A fitted model's guesses for known or invented materials.

When Fm-3m MnS(100) on Pnma CaSc2O4(101) is calculated with ML-r2SCAN+rVV10 with HSE06 band edges, the hole barrier from the film into the substrate is 2.30 eV.
When a film of MgCl2 (0001) [P-3m1] on PbSe (110) [Fm-3m] is calculated with ML-r2SCAN+rVV10 (remark: this method failed a lab check), the ideal work of separation is 0.18 J/m².